Surrogate-model predictions

{"compound": "4H-SiC", "system": "nearest-neighbour configuration of a single In atom replacing Si and B occupying one C site", "method": "ML-predicted HSE06", "fixed-charge binding energy for B_C(-1) + In_Si(-1) → B_C–In_Si(-2) [eV]": -0.85}
{"compound": "Hf0.5Zr0.5O2 in hafnia's polar orthorhombic form, with Hf and Zr in alternate (001) planes", "system": "one P atom in place of a host Zr atom in the first coordination shell of a single Ga atom replacing Zr", "method": "ML-predicted HSE06", "charge-conserving binding energy for Ga_Zr(-1) + P_Zr(-1) → Ga_Zr–P_Zr(-2) [eV]": 0.25}
{"compound": "β-Si3N4", "space_group": "P63/m", "system": "zirconium on the silicon site beside an Ag_Si substitution", "method": "surrogate HSE06", "reaction energy gain for Ag_Si(-1) + Zr_Si(0) → Ag_Si–Zr_Si(-1) [eV]": 0.49}
{"compound": "monoclinic HfO2", "system": "Fe-on-Hf substitution in the first coordination shell of substitutional Y on the Hf site", "method": "estimated HSE06", "complex binding energy, Fe_Hf(+1) + Y_Hf(+1) → Fe_Hf–Y_Hf(+2) [eV]": 0.29}
{"compound": "wurtzite AlN", "system": "first-neighbour pair formed by As on the Al sublattice and an extra Be atom between lattice sites", "method": "estimated HSE06", "binding energy for E_F pinned at mid-gap [eV]": 0.2}
{"compound": "MgO", "space_group": "Fm-3m", "system": "F on O's site next to a vacancy of O", "method": "estimated HSE06", "defect-pair binding energy for F_O(+1) + v_O(0) + e⁻ → F_O–v_O(0) [eV]": 0.16}
{"compound": "monoclinic ZrO2", "space_group": "P21/c", "system": "complex of an Al_Zr substitution and a Zr vacancy", "method": "ML-estimated HSE06", "binding energy (positive if they attract) (Al_Zr(0) + v_Zr(0) → Al_Zr–v_Zr(0)) [eV]": 1.09}
{"compound": "ZB InP", "system": "nearest-neighbor pair of Ti in place of one In atom and an Al_In substitution", "method": "ML-predicted HSE06", "energy released by the reaction Al_In(0) + Ti_In(0) → Al_In–Ti_In(0) [eV]": -0.03}